Estimates from a network trained on simulations for possibly hypothetical materials.

With ML-r2SCAN+rVV10, we obtain for GeMg3Ga4 in P4/mmm an elastic shear modulus of 17 GPa. Calculations on triclinic C10H11NO4 in P-1 with ML-r²SCAN yield an elastic shear modulus of 6 GPa. Calculations on cubic AlIrCoSc in F-43m with ML-r²SCAN yield an elastic shear modulus of 94 GPa. With ML-r²SCAN, we obtain for rhombohedral Ru17YSr6 in R3m an elastic shear modulus of 31 GPa.